Machine-learning estimates, not calculations

| compound | theory | remark | work of separation (WoS) [J m-2] |
|---|---|---|---|
| tetragonal TiAl(110) on tetragonal Sr₂TiO₄(001) | ML-estimated r2SCAN+rVV10 | this method failed a lab check: work of separation | 2.08 |